Estimates for ideal, clean interfaces

ML-r2SCAN+rVV10 run on interface between RuAl (110) and molybdenum disilicide-type MoSi2 (110) (remark: this method has passed no lab check, and failed one on pairs that react) finished: reversible work per unit area to separate the interface into two free surfaces = 4.51 J m-2
ML-r2SCAN+rVV10 run on Ibam Ba2ZnSb2 (110) with a P-3m1 SrZn2P2 (0001) overlayer finished: work per unit area to separate the interface into two free surfaces = 0.64 J m-2
ML-r2SCAN+rVV10 run on P-4m2 CdZnTe2 (112) [zincblende (110)] with a Fm-3m TaN (100) overlayer (remark: this method failed a lab check: work of separation) finished: work per unit area to separate the interface into two free surfaces = 0.81 J m-2
ML-r2SCAN+rVV10 run on P-62m Pt2Ge(10-10) on Cmcm FeAl6(001) finished: work per unit area to separate the interface into two free surfaces = 3.78 J m-2
ML-r2SCAN+rVV10 run on F-43m TiPtGe (100) with a P4/nmm BaHCl (001) overlayer finished: work per unit area to separate the interface into two free surfaces = 0.92 J m-2
ML-r2SCAN+rVV10 run on P6_3/mmc Al5C3N (0001) with a P3_121 Te (10-10) overlayer finished: work per unit area to separate the interface into two free surfaces = 0.43 J m-2
ML-r2SCAN+rVV10 run on P-3m1 SrMg2Sb2 (0001) with a R-3 BaSnF6 (11-20) overlayer finished: work per unit area to separate the interface into two free surfaces = 0.61 J m-2
ML-r2SCAN+rVV10 run on Fd-3m LaMg2 (110) with an Immm Ti3B4 (001) overlayer finished: work per unit area to separate the interface into two free surfaces = 2.19 J m-2
ML-r2SCAN+rVV10 run on P-31m PbSb2O6 (10-12) with a Fm-3m K2S (110) overlayer finished: work per unit area to separate the interface into two free surfaces = 1.14 J m-2
ML-r2SCAN+rVV10 run on P63/mmc V2GaC(0001) on Fm-3m RbBr(100) (remark: this method failed a lab check: work of separation) finished: work per unit area to separate the interface into two free surfaces = 0.53 J m-2
ML-r2SCAN+rVV10 run on Im-3m K (110) with a P6_3/mmc NiAs (10-10) overlayer finished: work per unit area to separate the interface into two free surfaces = 1.29 J m-2
ML-r2SCAN+rVV10 run on P2_1/m ZrTe3 (001) with a Pnma Ir2Si (100) overlayer finished: work per unit area to separate the interface into two free surfaces = 1.92 J m-2